Neural-network predictions.

Ga$_{2}$MgGeO$_{6}$ in C2/c was studied in ML-r2SCAN+U and HSE06, where its sum of IR intensities equals 5866 km/mol.